Estimated by a model fitted to DFT

At the ML-HSE06 level, a vanadium interstitial paired with Nb at the Hf position in baddeleyite-type hafnium oxide shows a binding energy E_b (Nb_Hf′ + vanadium_i× → (Nb_Hf–vanadium_i)′, energy cost of separating the pair) of 0.63 eV.